# Learned estimates of DFT results for real and hypothetical materials (not simulated directly)

According to ML-r2SCAN with HSE06 band edges, an Al-on-Mg substitution (Al_Mg) in orthorhombic Mg2VN3 (space group Cmc21) (in the growth that favours it most) (remark: further charges may be stable) has a formation energy with Fermi level at valence band top (charge -1) of 4.79 eV. At the ML-r2SCAN with HSE06 band edges level, a Cl-on-O substitution (Cl_O) in monoclinic Pb2(SO4)F2 (space group C2/c) (in the growth that favours it most) (remark: further charges may be stable) shows a formation energy with Fermi level at valence band top (charge -1) of 4.88 eV. At the ML-r2SCAN with HSE06 band edges level, Li on Be's site in Be2SnGeAs4 (space group I-4) (in the growth that favours it most) (remark: further charges may be stable) shows a formation energy with Fermi level at valence band top (charge -1) of 1.01 eV. At the ML-r2SCAN with HSE06 band edges level, a vacant O site (Va_O) in orthorhombic Ba2Ga4Si5O18 (space group Cccm) (in the growth that favours it most) (remark: further charges may be stable) shows a formation energy with Fermi level at valence band top (charge -1) of 7.36 eV. At the ML-r2SCAN with HSE06 band edges level, N on Si's site in BaCuAlSi2S7 (space group P61) (in the growth that favours it most) (remark: further charges may be stable) shows a formation energy with Fermi level at valence band top (charge -1) of 5.05 eV. At the ML-r2SCAN+rVV10 with HSE06 band edges level, an I-on-Te substitution (I_Te) in orthorhombic La3AlTe6 (space group Cmc21) (in the growth that favours it most) (remark: further charges may be stable) shows a formation energy with Fermi level at valence band top (charge -1) of 3.14 eV. At the ML-r2SCAN with HSE06 band edges level, interstitial H in SnMo2O8 (space group C2/c) (in the growth that favours it most) (remark: further charges may be stable) shows a formation energy with Fermi level at valence band top (charge -1) of 5.28 eV. According to ML-r2SCAN with HSE06 band edges, a H interstitial defect (H_i) in trigonal AlSiO3 (space group P-31m) (in the growth that favours it most) (remark: further charges may be stable) has a formation energy with Fermi level at valence band top (charge -1) of 6.83 eV. At the ML-r2SCAN with HSE06 band edges level, a Eu-on-Sr substitution (Eu_Sr) in double perovskite Sr2DyNbO6 (in the growth that favours it most) (remark: further charges may be stable) shows a formation energy with Fermi level at valence band top (charge -1) of 4.80 eV. According to ML-r2SCAN+rVV10 with HSE06 band edges, a F-on-Te substitution (F_Te) in tetragonal AgMg2AlTe4 (space group I-42m) (in the growth that favours it most) (remark: further charges may be stable) has a formation energy with Fermi level at valence band top (charge -1) of 3.90 eV. At the ML-r2SCAN with HSE06 band edges level, an O-on-S substitution (O_S) in monoclinic Ca5SeS4 (space group C2/m) (in the growth that favours it most) (remark: further charges may be stable) shows a formation energy with Fermi level at valence band top (charge -1) of 4.87 eV. At the ML-r2SCAN with HSE06 band edges level, Mg on La's site in La2(SeO3)3 (space group Pnma) (in the growth that favours it most) (remark: further charges may be stable) shows a formation energy with Fermi level at valence band top (charge -1) of 3.52 eV. According to ML-r2SCAN with HSE06 band edges, a N-on-O substitution (N_O) in schafarzikite-type MgSb2O4 (in the growth that favours it most) (remark: further charges may be stable) has a formation energy with Fermi level at valence band top (charge -1) of 4.26 eV. According to ML-r2SCAN with HSE06 band edges, a Mg-on-Lu substitution (Mg_Lu) in tetragonal LuVO4 (space group I41/a) (in the growth that favours it most) (remark: further charges may be stable) has a formation energy with Fermi level at valence band top (charge -1) of 3.19 eV. At the ML-r2SCAN with HSE06 band edges level, a vacant O site (Va_O) in triclinic LuSc3SnS2O12 (space group P-1) (in the growth that favours it most) (remark: further charges may be stable) shows a formation energy with Fermi level at valence band top (charge -1) of 5.69 eV. According to ML-r2SCAN with HSE06 band edges, W on Bi's site in Bi4W2TeO15 (space group C2/c) (in the growth that favours it most) (remark: further charges may be stable) has a formation energy with Fermi level at valence band top (charge -1) of 6.70 eV. According to ML-r2SCAN with HSE06 band edges, interstitial Si in ZnSiP2 (space group I-42d) (in the growth that favours it most) (remark: further charges may be stable) has a formation energy with Fermi level at valence band top (charge -1) of 6.48 eV. At the ML-r2SCAN with HSE06 band edges level, a N-on-O substitution (N_O) in monoclinic CaZn2(PO4)2 (space group P21/c) (in the growth that favours it most) (remark: further charges may be stable) shows a formation energy with Fermi level at valence band top (charge -1) of 5.42 eV. At the ML-r2SCAN+rVV10 with HSE06 band edges level, F on Se's site in Mg3Te2Se (space group Cc) (in the growth that favours it most) (remark: further charges may be stable) shows a formation energy with Fermi level at valence band top (charge -1) of 4.34 eV. At the ML-r2SCAN with HSE06 band edges level, Ag on Se's site in BaTiCu8Se7 (space group P21) (in the growth that favours it most) (remark: further charges may be stable) shows a formation energy with Fermi level at valence band top (charge -1) of 3.00 eV. At the ML-r2SCAN with HSE06 band edges level, Pb on Bi's site in BiSbO4 (space group C2/c) (in the growth that favours it most) (remark: further charges may be stable) shows a formation energy with Fermi level at valence band top (charge -1) of 2.83 eV. At the ML-r2SCAN+rVV10 with HSE06 band edges level, a vacant Sn site (Va_Sn) in monoclinic Ag2CdSnSe4 (space group Pc) (in the growth that favours it most) (remark: further charges may be stable) shows a formation energy with Fermi level at valence band top (charge -1) of 3.14 eV. According to ML-r2SCAN+rVV10 with HSE06 band edges, N on Se's site in RbBSe3 (space group P21/c) (in the growth that favours it most) (remark: further charges may be stable) has a formation energy with Fermi level at valence band top (charge -1) of 3.93 eV. According to ML-r2SCAN with HSE06 band edges, a N-on-O substitution (N_O) in monoclinic Zn3Mo2O9 (space group P21/m) (in the growth that favours it most) (remark: further charges may be stable) has a formation energy with Fermi level at valence band top (charge -1) of 5.08 eV.